This document contains no calculations or measurements, only machine-learned estimates of what each named method would give. Some random noise has been added.

ML-predicted HSE06 puts the binding energy (energy released when two neutral defects form a neutral pair) for the Cr interstitial next to Sb occupying one As site in BAs at 0.3 eV.
ML-predicted HSE06 predicts the binding energy (separated minus paired, all defects neutral) for the first-neighbour pair formed by the vanadium interstitial and the C_i defect in Al2O3 (R-3c) to be 5.32 eV.
Q: What is the ML-predicted HSE06 binding energy (drop in energy from two distant neutral defects to one neutral pair) for a single S atom replacing O and a single Te atom replacing O in adjacent positions in the β-Ga2O3 lattice? A: -1.0 eV.
The value we adopt for the ML-predicted HSE06 defect-defect binding energy of a single Sb atom replacing N adjacent to P occupying one Si site in β-Si3N4 (remark: all defects neutral) is about 0.41 eV.
Result for the Zn_i defect and substitutional Se on the O site in adjacent positions in the quartz-type GeO2 lattice, ML-predicted HSE06 level, neutral binding energy (referenced to the two isolated neutral defects, positive if pairing is favoured): about -0.25 eV.
We consider N at an interstitial site next to interstitial Ag in LaAlO3 (R-3c), for which the ML-predicted HSE06 neutral-pair binding energy is 3.9 eV.
Within ML-predicted HSE06, the binding energy (neutral pair relative to its separate neutral parts, positive if bound) for the 1NN complex of one Bi atom in place of a host Zn atom with an interstitial Cr atom in zinc-blende ZnSe comes to 0.96 eV.
For a defect pair in rock-salt MgO with Ag on the Mg sublattice next to a single Fe interstitial (remark: all defects neutral), the defect-defect binding energy expected from ML-predicted HSE06 is about 5.3 eV.
The ML-predicted HSE06 number for the pair binding energy (neutral charge states, negative if unbound) of a single Ni atom replacing Ga next to Ba occupying one Ga site in GaAs is 1.1 eV.
The ML-predicted HSE06 data give the binding energy (separated minus paired, all defects neutral) for Si substituting for Zn and a single Au interstitial side by side in ZnO as 0.44 eV.
For hexagonal La2O3 containing a single Te atom replacing O and one Cl atom in an interstitial position as nearest neighbours (remark: all defects neutral), the pairwise binding energy at the ML-predicted HSE06 level of theory is 0.25 eV.
If ML-predicted HSE06 is used for Te on the S sublattice and a vacant S site in adjacent positions in the monolayer WS2 lattice, the resulting binding energy (energy released when two neutral defects form a neutral pair) is 0.84 eV.
ML-predicted HSE06 | a defect pair in bulk 2H-WS2 with an extra O atom between lattice sites next to one Cu atom in place of a host W atom | pair binding energy (energy of the isolated neutral defects minus that of the neutral pair) | 0.8 eV
For the complex binding energy (sum of the two neutral formation energies minus that of the neutral pair) of bulk hexagonal BN containing the Mn_i defect and H on the N sublattice as nearest neighbours, ML-predicted HSE06 yields 3.99 eV.
For the 1NN complex of one Zn atom in an interstitial position with O substituting for N in bulk hexagonal BN, we find the ML-predicted HSE06 neutral binding energy (referenced to the two isolated neutral defects, positive if pairing is favoured) to be about 2.28 eV.
Applied to zinc-blende ZnTe with a single Mn interstitial sitting right next to a single F atom replacing Te, ML-predicted HSE06 gives the binding energy (drop in energy from two distant neutral defects to one neutral pair) as 1.09 eV.
In the case of one Fe atom adsorbed on the sheet in the first coordination shell of the Hf-on-W substitution in monolayer WS2 (remark: all defects neutral), the defect-pair binding energy from ML-predicted HSE06 is 2.3 eV.
